The ML-estimated band gap of FeO2.6Al0.4 is 0.84 eV. The ML-estimated band gap of Co0.3Zn0.7Ta2O6 is 3.63 eV. The ML-estimated band gap of P0.25Si0.75 is 0.91 eV. The ML-estimated band gap of Fe2SO2 is 1.18 eV. The ML-estimated band gap of Sr2.9Pr0.1O4 is 2.45 eV. The ML-estimated band gap of SrICl is 4.75 eV. The ML-estimated band gap of orthorhombic EuHgHfSe4 (Ama2) is 2.05 eV. The ML-estimated band gap of Sr3Sc2(PO4)4 is 4.69 eV. The ML-estimated band gap of K4MgMo3O12 is 4.11 eV. The ML-estimated band gap of Zr0.1Hf0.9O2 is 5.70 eV.